Estimated by a model fitted to DFT

- GaAs, 0 state of Pd_int, zinc-blende: ML-estimated r2SCAN energy barrier for diffusion (excluding formation) 0.32 eV